1. K2CdCl4 (I4/mmm), interstitial Cl, in the growth that favours it most: ML-r2SCAN+rVV10 with HSE06 band edges (remark: further charges may be stable) formation energy with Fermi level at valence band top (charge -1) 3.0 eV
2. As4Ga4HgS (R3m, No. 160), antisite Ga on the Hg sublattice, in the growth that favours it most: ML-r2SCAN with HSE06 band edges (remark: further charges may be stable) formation energy with Fermi level at valence band top (charge -1) 2.4 eV
3. Se4SiZn2 (I-42d, No. 122), Cr atom occupying a Zn lattice site, in the growth that favours it most: ML-r2SCAN with HSE06 band edges (remark: further charges may be stable) formation energy with Fermi level at valence band top (charge -1) 2.9 eV
4. GaPO4 (P3121), interstitial H, in the growth that favours it most: ML-r2SCAN with HSE06 band edges (remark: further charges may be stable) formation energy with Fermi level at valence band top (charge -1) 7.0 eV
5. MgCd3S4 (P-43m), S on Cd's site, in the growth that favours it most: ML-r2SCAN+rVV10 with HSE06 band edges (remark: further charges may be stable) formation energy with Fermi level at valence band top (charge -1) 4.1 eV
6. lanthanum orthoarsenate (I4_1/amd, No. 141), antisite As on the La sublattice, in the growth that favours it most: ML-r2SCAN with HSE06 band edges (remark: further charges may be stable) formation energy with Fermi level at valence band top (charge -1) 6.4 eV
7. Cu2HfTe3 (C2/m, No. 12), H in an interstitial position, in the growth that favours it most: ML-r2SCAN with HSE06 band edges (remark: further charges may be stable) formation energy with Fermi level at valence band top (charge -1) 1.8 eV
8. HfPbSe3 (Pnma, No. 62), W atom occupying a Pb lattice site, in the growth that favours it most: ML-r2SCAN+rVV10 with HSE06 band edges (remark: further charges may be stable) formation energy with Fermi level at valence band top (charge -1) 3.3 eV
9. Al2BiS4 (Pmma, No. 51), S vacancy defect, in the growth that favours it most: ML-r2SCAN with HSE06 band edges (remark: further charges may be stable) formation energy with Fermi level at valence band top (charge -1) 4.6 eV
10. orthorhombic diruthenium trisilicide, Y atom occupying a Si lattice site, in the growth that favours it most: ML-r2SCAN with HSE06 band edges (remark: further charges may be stable) formation energy with Fermi level at valence band top (charge -1) 3.2 eV
11. GeMg2Se4 (Pnma, No. 62), Li atom occupying a Mg lattice site, in the growth that favours it most: ML-r2SCAN with HSE06 band edges (remark: further charges may be stable) formation energy with Fermi level at valence band top (charge -1) 1.4 eV
12. cadmium germanium diarsenide (I-42d, No. 122), Re atom occupying an As lattice site, in the growth that favours it most: ML-r2SCAN+rVV10 with HSE06 band edges (remark: further charges may be stable) formation energy with Fermi level at valence band top (charge -1) 3.6 eV